Machine-learning estimates, not calculations

crystal & symmetry & case & functional & result \\
\hline
InGaZnO4 & P2/m & Na_i-O_i complex, an ordered alloy & surrogate HSE06 & pair binding energy for a Fermi level at mid-gap 0.17 eV \\
α-quartz SiO2 & P3221 & Ca_Si-O_i complex & estimated HSE06 & neutral-state association energy 2.58 eV \\